Values estimated by a neural network for real and hypothetical materials

- tetragonal Ba4La7In14Sn9 (space group #99): ML-DFT (PBEsol) shear modulus G 25.6 GPa
- PtAl2/AlGaN2 (10-10) interface: ML-r2SCAN with HSE06 band edges (remark: this method failed a lab check) Φ_Bn 1.92 eV
- P-6m2 MoC(10-10) on F-43m SiGe(110): ML-r2SCAN+rVV10 (remark: this method failed a lab check) work per unit area to separate the interface into two free surfaces 3.06 J m⁻²
- monoclinic Ca2Pt2Sb (space group #15): ML-r2SCAN meta-GGA electrical resistivity at 300 K 47 micro-ohm cm
- CuS/diamond (001) interface: ML-r2SCAN meta-GGA areal energy density of the interface 4.01 J m⁻²
- amorphous Ti58Ni42: ML-r2SCAN meta-GGA (remark: a learned potential made the glass) material density 6.16 g/cc
- film of Ra (110) [Im-3m] on Li3Sb (110) [Fm-3m]: ML-r2SCAN+rVV10 with HSE06 band edges (remark: this method failed a lab check) Φ_Bn 0.23 eV
- tetragonal SrRh2B2As (space group #139): ML-r2SCAN meta-GGA compression modulus 134 GPa
- amorphous Zn67Co33 oxynitride with 48% N: ML-r2SCAN with HSE06's shift (remark: a learned potential made the glass; this method failed a lab check) predicted Tauc gap 2.31 eV
- a-Ti0.79Nb0.13Zn0.08Ox: ML-r2SCAN meta-GGA (remark: a learned potential made the glass) low-frequency dielectric constant 30.5
- NbGe2/AlN (10-10) interface: ML-r2SCAN with HSE06 band edges (remark: this method failed a lab check) Φ_Bn 2.38 eV
- a-Se0.86Ga0.14: an ML model of a learned potential mass density ρ_m 4.25 g/cc